Machine-learning estimates, not calculations

- m-HfO2, Na on the Hf sublattice and substitutional S on the O site on neighbouring sites: surrogate HSE06 binding energy (positive if they attract) (Na_Hf(-3) + S_O(0) → Na_Hf–S_O(-3)) 0.8 eV
- SiC, mobile interstitial Co carrying total charge +1, 4H: ML-r2SCAN rate-limiting migration barrier 2.21 eV